ML-r2SCAN+rVV10 predicts that a-Ta–Pb–O–N (19.7 at.% Ta, 18.2 at.% Pb, 50.9 at.% O and 11.2 at.% N) (remark: a learned potential made the glass) has a Young's modulus of 60 GPa.